{"formula": "Y4Zr3O12", "sg": "Cmcm", "xc": "ML-r2SCAN meta-GGA", "estimated energy gap [eV]": 4.3}
{"formula": "InO6Y3", "sg": "No. 148", "case": "neutral missing O atom (v_O), O-rich", "xc": "ML-r2SCANh", "defect formation enthalpy ΔHf [eV]": 5.5}
{"formula": "amorphous Ge7Si18Sb9Te66", "xc": "ML-r2SCAN+rVV10", "remark": "a learned potential made the glass", "elastic modulus [GPa]": 18}
{"formula": "ZrRu2/Si (001) interface", "xc": "ML-r2SCAN with HSE06 band edges", "remark": "this method failed a lab check", "Schottky barrier to the conduction band [eV]": 0.4}
{"formula": "CaSi on AlGaN2(10-10)", "xc": "ML-r2SCAN meta-GGA", "interfacial energy [J m⁻²]": 0.9}
{"formula": "ordered In0.25Al0.75As", "sg": "No. 121", "case": "(110)-oriented surface", "xc": "ML-r2SCAN+rVV10", "surface energy γ [J m⁻²]": 0.9}
{"formula": "Ca2O4Sn", "sg": "No. 55", "case": "missing O atom (v_O)", "xc": "ML-HSE06 hybrid DFT", "remark": "further charges may be stable", "acceptor level (0/-1) above Ev [eV]": 4.5}
{"formula": "ordered Cs0.25K0.75TlPSe3", "sg": "No. 164", "xc": "ML-r2SCAN+rVV10", "effective hole mass [m0]": 1.4}